crystal  theory  valence-band offset (film minus the substrate) [eV]
perovskite SrBiO3(011)/orthorhombic AlInN2(100) [wurtzite (11-20)] heterointerface, lattice match 2  ML-r2SCAN+rVV10 with HSE06 band edges  0.14
Fm-3m CaO(100) on R-3m B6O(0001)  ML-r2SCAN+rVV10 with HSE06 band edges  -0.12
cubic C(100)/double perovskite Ca3WO6(001) heterointerface  ML-r2SCAN+rVV10 with HSE06 band edges  2.52
I-42d MgGeP2(101) on R-3m CuInO2(01-12)  ML-r2SCAN+rVV10 with HSE06 band edges  0.49
cubic CuI(110)/cubic GaAs(100) heterointerface  ML-r2SCAN+rVV10 with HSE06 band edges  -0.18
cubic Ar(111)/PbFCl-type BaHBr(001) heterointerface  ML-r2SCAN+rVV10 with HSE06 band edges  -4.81
tetragonal GeO2(100)/trigonal HfSe2(0001) heterointerface  ML-r2SCAN+rVV10 with HSE06 band edges  -3.40
orthorhombic Bi2SiO5(110)/orthorhombic BaNb2O6(010) heterointerface  ML-r2SCAN+rVV10 with HSE06 band edges  0.88